# Output of a DFT surrogate (not first-principles results)

ML-r2SCAN+rVV10 with HSE06 band edges predicts that Tl (0001) in contact with SrF2 (110) has an electron injection barrier of 3.55 eV.

ML-r2SCAN+rVV10 with HSE06 band edges gives W (110) in contact with Si2N2O (110) an electron injection barrier of 3.85 eV.

ML-r2SCAN+rVV10 with HSE06 band edges predicts that Pd (001) in contact with BeO (11−20) has an electron injection barrier of 5.65 eV.

ML-r2SCAN+rVV10 with HSE06 band edges predicts that Ce (111) in contact with tetragonal zirconia-type HfO2 (101) has an electron injection barrier of 1.57 eV.

ML-r2SCAN+rVV10 with HSE06 band edges predicts that Pt (111) in contact with Y2Si2O7 (111) has an electron injection barrier of 3.35 eV.

ML-r2SCAN+rVV10 with HSE06 band edges gives Pd (111) in contact with WO3 (010) an electron injection barrier of 0.12 eV.

ML-r2SCAN+rVV10 with HSE06 band edges predicts that Ni (111) in contact with β-gallia-type Ga2O3 (100) has an electron injection barrier of 0.59 eV.

ML-r2SCAN+rVV10 with HSE06 band edges gives Ti(0001) on TiO2(101) (anatase structure) an electron injection barrier of 0.04 eV.